Surrogate-model predictions

1. Fe(110) deposited on Ba<sub>3</sub>SiO<sub>5</sub>(001): ML-predicted r²SCAN+rVV10 (remark: this method failed a lab check: work of separation) separation work 1.3 J/m^2
2. WO<sub>2</sub>(111) with a Re(0001) overlayer: ML-predicted r²SCAN+rVV10 (remark: this method has passed no lab check, and failed one on pairs that react) ideal work of separation (W<sub>sep</sub>) 2.8 J/m^2
3. Mg3Sb2(10-11) on a RbLaS2(10-14) substrate: ML-predicted r²SCAN+rVV10 separation work 0.7 J/m^2
4. Li(100) deposited on SrCaSn(100): ML-predicted r²SCAN+rVV10 (remark: this method failed a lab check: work of separation) separation work 0.9 J/m^2
5. Pt<sub>3</sub>Si(10-1) deposited on RhTe(10-10): ML-predicted r²SCAN+rVV10 separation work 1.9 J/m^2
6. Cmcm YSi(010) on Pm-3m FeRh(100): ML-predicted r²SCAN+rVV10 separation work 2.9 J/m^2
7. TaRu(111) deposited on Ta<sub>5</sub>B<sub>6</sub>(111): ML-predicted r²SCAN+rVV10 separation work 5.1 J/m^2
8. Sr(10-10) deposited on CaTiSiO<sub>5</sub>(100): ML-predicted r²SCAN+rVV10 (remark: this method failed a lab check: work of separation) separation work 1.1 J/m^2
9. Pnma TiB(101) on R-3m Sr2NBr(0001): ML-predicted r²SCAN+rVV10 (remark: this method failed a lab check: work of separation) separation work 0.9 J/m^2
10. P-3m1 Ta2C(0001) on Pm-3m ErMg(111): ML-predicted r²SCAN+rVV10 separation work 3.4 J/m^2
11. Ni<sub>2</sub>Si(101) with a Mo(110) overlayer: ML-predicted r²SCAN+rVV10 (remark: this method has passed no lab check, and failed one on pairs that react) ideal work of separation (W<sub>sep</sub>) 4.6 J/m^2
12. YbSi<sub>2</sub>(10-11) deposited on RuB<sub>2</sub>(110): ML-predicted r²SCAN+rVV10 separation work 2.5 J/m^2